These calculated values have been blurred a little, so none is exact

{"compound": "monoclinic hafnium dioxide", "space_group": "P2_1/c", "system": "Lu–Sr defect pair (Lu_Hf–Sr_Hf)", "method": "approximate HSE", "complex binding energy (Fermi level at the conduction band minimum, > 0 is attractive) [eV]": -0.15}
{"compound": "bixbyite indium sesquioxide", "space_group": "Ia-3", "system": "H–H defect pair (H_i–H_i)", "method": "approximate HSE", "complex binding energy (Fermi level at the host's own trapped hole's level, > 0 is attractive) [eV]": 0.12}